These calculated values have been blurred a little, so none is exact

Compound & Symmetry & Case & Theory & Remark & Binding energy of the complex (positive means attraction) for Sr_Hf^0 + W_Hf^2+ -> (Sr_Hf–W_Hf)^2+ [eV] \\
\hline
monoclinic hafnium dioxide & P21/c & Sr at the Hf position next to W at the Hf position & approximate hybrid DFT (HSE06) & the host may rearrange around Sr_Hf–W_Hf(+2); the host may rearrange around Sr_Hf(0) & 0.24 \\